Machine-learning estimates, not calculations

crystal & symmetry & case & theory & result \\
\hline
quartz (SiO2) & No. 154 & potassium-iron pair (K(Si)–Fe(Si)) & ML-estimated HSE06 & E_bind (> 0 is attractive) for Fermi level at the conduction band minimum -1.77 eV \\
Si & - & iron-antimony pair (Fe(i)–Sb(Si)) & estimated HSE06 & E_bind (> 0 is attractive) for neutral pair from neutral constituents 0 eV \\
bixbyite In2O3 & No. 206 & calcium-beryllium pair (Ca(In)–Be(In)) & ML-estimated HSE06 & E_bind (> 0 is attractive) for (Be(In)–Ca(In))^- from Be(In)^0 + Ca(In)^- 0.44 eV \\
ZnO & - & chlorine-vacancy pair (Cl(i)–V(O)) & ML-estimated HSE06 & E_bind (> 0 is attractive) for Fermi level at the valence band maximum -0.63 eV \\